Estimates, from a fitted model

For each compound: ML-estimated lowest direct gap [eV]; ML-estimated Youngs modulus [GPa]; ML-estimated band gap E_g [electronvolts]
Cu0.48Ag0.52Ga5S8 is 2.71, 66, 2.53
In6 S10 Sn1 is 2.44, 56, 1.92
Ag2 Se3 Si1 is 1.97, 37.2, 1.86
Al2 Co1 Cu1 S5 is 1.43, 96, 1.45
Cu1 In1 Se3 Sr1 is 2.00, 54, 1.80
Cd1 Sb4 Se7 is 0.95, 43.9, 0.93
Ba3 Mg3 O10 Ti2 is 4.61, 153, 4.07
Ba1 Cu1 Nb2 O7 is 2.36, 139, 2.38
IrGe3As3 is 1.11, 160, 0.83
Ba1 P1 Rb1 S4 is 3.84, 27.5, 3.94
Cd3 In2 S6 is 1.86, 46.4, 2.49
Cu1 N2 Zr1 is 1.45, 202, 1.41
Ca18IrRu3O26 is 1.39, 140, 1.40
SrAg2Se2 is 1.65, 55, 1.62
N5 Sb3 is 2.27, 105, 1.69
K2 O17 Pb2 Te2 V4 is 3.25, 53, 2.64
GeS$_{0.7}$O$_{0.3}$ is 1.90, 48.8, 1.78
Sn$_{0.1}$Co$_{0.9}$O$_{2}$ is 1.46, 120, 1.09
B2 Ca2 O2 Se3 is 3.38, 41.5, 3.56
CdErCuSe3 is 2.03, 58, 1.81
C3 Ir1 P3 is 2.73, 90, 2.38
Mo1 N3 Na3 is 2.80, 68, 2.14
Cu2 Mg1 Se4 Sn1 is 1.26, 56, 1.18
Ge3 P4 is 1.31, 90, 1.15
Tl2Se3 is 1.13, 23.7, 1.08
Cr2 Ni1 Se4 is 0.74, 94, 0.63
Al$_{0.52}$In$_{0.48}$As is 1.80, 87, 1.60
P1 Sb1 is 0.91, 69, 0.82
Pt(GeP)3 (P21) is 1.40, 162, 1.06
Au1 Ge3 H6 I1 N2 O1 is 2.88, 22.6, 2.42
Pd2 S5 Sr3 is 1.69, 74, 1.27
Ag4 Se4 Ti1 is 1.54, 36.4, 1.28